Machine-learning estimates, not calculations

cubic C (carbon) (#227), C interstitial complexed with F at an interstitial site by surrogate HSE06 -> binding energy (positive if they attract) (between neutral defects) 3.95 eV
tetragonal ZrSiO$_4$ (zirconium(IV) silicate) (#141), Cu-for-Zr substitution complexed with a P-for-Si substitution by ML-predicted HSE06 -> binding energy (positive if they attract) (Cu_Zr(-2) + P_Si(+1) → Cu_Zr–P_Si(-1)) 1 eV
monoclinic gallium sesquioxide, Ta-for-Ga substitution complexed with a Zr-for-Ga substitution by estimated HSE06 -> binding energy (positive if they attract) (Ta_Ga(+1) + Zr_Ga(+1) → Ta_Ga–Zr_Ga(+2)) -0.26 eV
o-hafnium(IV) oxide (#29), C-for-Hf substitution complexed with a K-for-Hf substitution by ML-predicted HSE06 (remark: shallow levels aren't counted) -> transition level above valence band (0/-1) 1.18 eV
monoclinic HfZrO$_4$ (hafnium zirconate) (#7), O vacancy defect complexed with N at an interstitial site, ordered alloy phase by ML-HSE06 -> binding energy (positive if they attract) (v_O(0) + N_i(-1) → v_O–N_i(-1)) 1.17 eV
m-zirconium(IV) oxide, Ca-for-Zr substitution complexed with a Ga-for-O substitution by ML-HSE06 -> binding energy (positive if they attract) (Ca_Zr(-2) + Ga_O(-2) → Ca_Zr–Ga_O(-4)) -0.71 eV
ZnTe (zinc telluride), C-for-Te substitution complexed with a Zn vacancy defect by estimated HSE06 (remark: shallow levels aren't counted) -> transition level above valence band (-3/-4) 1.64 eV
corundum (aluminum(III) oxide), Sn-for-Al substitution complexed with a Ti-for-Al substitution by ML-HSE06 -> binding energy (positive if they attract) (between neutral defects) 0.56 eV
monoclinic InGaZnO$_4$ (indium gallium zinc oxide) (#10), Ga vacancy defect complexed with an O interstitial, ordered alloy phase by surrogate HSE06 (remark: shallow levels aren't counted) -> transition level above valence band (-2/-3) 2.45 eV
wurtzite ZnO (P63mc), S on O's site next to Sc on Zn's site by ML-estimated HSE06 -> binding energy (positive if they attract) (between neutral defects) -0.22 eV
4H-carborundum, Se-for-Si substitution complexed with a Si antisite on the C site by surrogate HSE06 -> binding energy (positive if they attract) (Se_Si(0) + Si_C(0) → Se_Si–Si_C(0)) 1.24 eV
anatase TiO2 (I41/amd), Fe on Ti's site next to Mg on Ti's site by ML-estimated HSE06 -> binding energy (positive if they attract) (Fe_Ti(0) + Mg_Ti(-2) → Fe_Ti–Mg_Ti(-2)) 0.1 eV
zircon-type hafnium(IV) silicate, diffusion of interstitial Sc, q=+3 by ML-r2SCAN -> migration barrier 0.86 eV
fluorite calcium difluoride, Na-for-Ca substitution complexed with a Sn-for-Ca substitution by surrogate HSE06 -> binding energy (positive if they attract) (Na_Ca(0) + Sn_Ca(+2) → Na_Ca–Sn_Ca(+2)) 0.35 eV
ceria (CeO2) (Fm-3m), Mo on Ce's site next to Se on O's site by ML-estimated HSE06 (remark: shallow levels aren't counted) -> transition level above valence band (+8/+6) 0.49 eV
AlN (aluminium nitride), B-for-Al substitution complexed with Ni at an interstitial site by ML-estimated HSE06 -> binding energy (positive if they attract) (between neutral defects) 0.73 eV